Estimated by a model fitted to DFT

CrSBr (001) (Pmmn) on a SrMg2Bi2 (10-11) (P-3m1) substrate by surrogate r2SCAN+rVV10 → work of interfacial separation 0.22 J m-2
Pd2Ge (10-10) (P-62m) on a GaP (100) (F-43m) substrate by surrogate r2SCAN+rVV10 (remark: this method failed a lab check: work of separation) → work of interfacial separation 1.91 J m-2
P63/mmc Be(10-10) on Fd-3m C(111) by surrogate r2SCAN+rVV10 (remark: this method failed a lab check: work of separation) → work of interfacial separation 4.25 J m-2
Ag3Sn (001) (Pmmn) on a V2AlC (0001) (P63/mmc) substrate by surrogate r2SCAN+rVV10 → work of interfacial separation 3.48 J m-2
AcCl3 (10-10) (P63/m) on a Sm2O2Te (103) (I4/mmm) substrate by surrogate r2SCAN+rVV10 → work of interfacial separation 0.54 J m-2
RbN3 (101) (I4/mcm) on a LiC (101) (Immm) substrate by surrogate r2SCAN+rVV10 → work of interfacial separation 0.4 J m-2
Sn (101) (I41/amd) on an In2Si2O7 (010) (C2/m) substrate by surrogate r2SCAN+rVV10 (remark: this method failed a lab check: work of separation) → work of interfacial separation 1.47 J m-2
ZrCl2 (0001) (R3m) on a CaF2 (111) (Fm-3m) substrate by surrogate r2SCAN+rVV10 → work of interfacial separation 0.23 J m-2
Pnma HfSi(001) on P-3m1 La2O3(0001) by surrogate r2SCAN+rVV10 (remark: this method failed a lab check: work of separation) → work of interfacial separation 1.74 J m-2
P63/mmc Ti2AlC(0001) on P63mc CdS(0001)A by surrogate r2SCAN+rVV10 (remark: this method failed a lab check: work of separation) → work of interfacial separation 3.59 J m-2
Re (10-10) (P63/mmc) on a LaMg3 (111) (Fm-3m) substrate by surrogate r2SCAN+rVV10 → work of interfacial separation 3.4 J m-2
LaAlO3 (11-20) (R-3c) on a ThSiO4 (110) (I41/amd) substrate by surrogate r2SCAN+rVV10 → work of interfacial separation 2.11 J m-2
ZrO2 (001) (P42/nmc) on a XeIF7 (001) (I4/m) substrate by surrogate r2SCAN+rVV10 → work of interfacial separation 0.32 J m-2
PtSb (10-10) (P63/mmc) on a Cu (100) (Fm-3m) substrate by surrogate r2SCAN+rVV10 → work of interfacial separation 1.97 J m-2
Fm-3m ScAs(100) on C2/m Ni3Sn4(100) by surrogate r2SCAN+rVV10 → work of interfacial separation 1.98 J m-2
Ce (111)/anatase-type TiO2 (101) by surrogate r2SCAN+rVV10 (remark: this method failed a lab check: a work of adhesion's change between two substrates) → work of separation (WoS) 2.23 J m-2
ErMg (100) (Pm-3m) on a Ca2Ge (001) (Pnma) substrate by surrogate r2SCAN+rVV10 (remark: this method failed a lab check: work of separation) → work of interfacial separation 1.4 J m-2
La (111)/Nb2C (01−11) by surrogate r2SCAN+rVV10 (remark: this method has passed no lab check, and failed one on pairs that react) → work of separation (WoS) 2.67 J m-2
In (110) (I4/mmm) on a MoS2 (0001) (P63/mmc) substrate by surrogate r2SCAN+rVV10 (remark: this method failed a lab check: work of separation) → work of interfacial separation 0.41 J m-2
Sb (0001) (R-3m) on a Ba4Sb2O (001) (I4/mmm) substrate by surrogate r2SCAN+rVV10 (remark: this method failed a lab check: work of separation) → work of interfacial separation 0.47 J m-2
Pb (001)/MgO (001) by surrogate r2SCAN+rVV10 (remark: this method failed a lab check: a work of adhesion's change between two substrates) → work of separation (WoS) 0.38 J m-2
NbB2 (10-11) (P6/mmm) on a RuO2 (110) (P42/mnm) substrate by surrogate r2SCAN+rVV10 → work of interfacial separation 2.59 J m-2
Fddd RuAl2(101) on Pnma PbBr2(001) by surrogate r2SCAN+rVV10 → work of interfacial separation 0.74 J m-2
Sc2C (0001) (P-3m1) on a Pt (100) (Fm-3m) substrate by surrogate r2SCAN+rVV10 → work of interfacial separation 5.65 J m-2